W₃Ni/a-SiO₂ stack
functional: ML-r²SCAN
remark: a learned potential made the glass; this method failed a lab check
effective workfunction Φ_eff: 4.24 eV

amorphous Ba47Cu35Ta11Al7 oxide
functional: ML-r²SCAN+rVV10
remark: a learned potential made the glass
mass density ρ_m: 5.75 g/cm3

Ag₃Ba₄(100) surface (I4̄3d)
functional: ML-r²SCAN
ΔE_ads(H₂O) at the r²SCAN level: -0.77 eV

Bi₇Ti₇Se₇S₁₉ (C2/m)
functional: ML-optB86b-vdW
formation energy from the elements: -0.85 eV per atom

CuZn2NiSe4 (P4/mmm), (114) surface
functional: ML-r²SCAN
work function: 5.39 eV

stack with a mixed oxide of aluminum (50%) and praseodymium (50%) between amorphous SiO₂ and amorphous HfO₂
functional: ML-r²SCAN
remark: a learned potential made the glass; this method failed a lab check; the HfO2 is largely crystalline
Vth change: -0.328 V

PuYBa₂O₆ (C2/m)
functional: ML-r²SCAN+U
remark: without LO-TO splitting
highest optical phonon frequency at Γ: 718 cm-1

NiYbNd₂Te₆ (P2₁/c)
functional: ML-HSE06
remark: 4f levels left out
estimated E_gap: 0.00 eV

V₂MnTe₆ (C2/m)
functional: ML-HSE06
estimated E_gap: 0.00 eV

Zr2HfO6 (C2/c), (11-2) surface
functional: ML-r²SCAN
ionization potential: 7.04 eV

melt-quenched amorphous S₀.₄₁Se₀.₂₇Ge₀.₂₂Ga₀.₁
functional: an ML model of a learned potential
ρ_mass: 3.31 g/cm3

cubic Nb(111) on a cubic BaF₂(111) substrate
functional: ML-r²SCAN+rVV10 with HSE06 band edges
remark: this method failed a lab check
Schottky barrier Φ_n: 1.98 eV

PdBi₂ contact to 1L antimonene
functional: ML-r²SCAN+rVV10
unrelaxed separation energy per unit area: 0.35 J/m2

Al₆GaIn₈AgO₂₄ (P3m1), at 300 kelvin
functional: ML-r²SCAN
monoisotopic lattice thermal conductivity: 6.8 W/mK

C₁₈H₂₀Br (P1̄)
functional: ML-r²SCAN+rVV10
estimated E_gap: 2.82 eV

Ag₂Co₂Ca₂H₉F₃ (C2/c)
functional: ML-HSE06
ion-clamped dielectric constant: 4.05